# Surrogate-model predictions for possibly hypothetical materials (not simulated directly)

ML-r2SCAN + spin-orbit coupling run on C20H34Ge4O8 (space group I-42d) finished: r2SCAN gap with the coupling = 4.74 eV
ML-r2SCAN+rVV10 run on Sn2VS4 (space group C2/m) finished: elastic constant (C44) = 20.7 GPa
ML-r2SCAN + spin-orbit coupling run on CsCaIrH6 (space group C2/c) finished: conduction spin splitting coefficient α = 0.0000 eV Å
ML-DFT (r2SCAN) run on CaNi2Cu3 (space group P6/mmm) finished: resistivity times mean free path = 13.0 ×10⁻¹⁶ Ω m²
ML-DFT (r2SCAN) run on Rb2ZnCl4 (space group Pnma), at T = 300 K finished: median free path (heat carriers) = 4.2 nm
ML-DFT (r2SCAN) run on Ca2Sn3O8 (space group P4332) finished: mean phonon frequency = 354 cm-1
ML-hybrid DFT (HSE06) run on Cu2WO4(010) slab (space group Fddd), from the bulk band edges finished: electron affinity = 3.52 eV
ML-r2SCAN+rVV10 run on Ba2ZnHfSe5 (space group Cmc21) finished: predicted least direct gap with spin-orbit coupling = 0.91 eV
ML-r2SCAN+rVV10 run on In2Ag12Te5S4 (space group C2), at T = 300 K finished: median free path (heat carriers) = 5.8 nm
ML-DFT (r2SCAN) run on ScNiP (space group P63/mmc) finished: least unscreened plasma energy over polarisations = 3.70 eV
ML-r2SCAN+rVV10 run on Nb2CoTeSe4S (space group Pmm2) finished: interband ε2 (3 eV) = 10.7
ML-DFT (r2SCAN) run on Lu8Ga (space group P-62m) finished: states at the Fermi level = 0.81 per eV per atom